ML-r2SCAN+rVV10 gives Au (111) deposited on CoSi (110) (FeSi structure) (remark: this method failed a lab check) an interface separation energy of 2.36 J/m^2.